AgMg$_{2}$InSe$_{4}$ in I$\bar{4}$2m, lithium replacing magnesium (LiMg), in the growth regime where the defect forms most readily
functional: ML-r2SCAN+rVV10 with HSE06 band edges
remark: further charges may be stable
formation energy with the Fermi level at midgap: 0.37 eV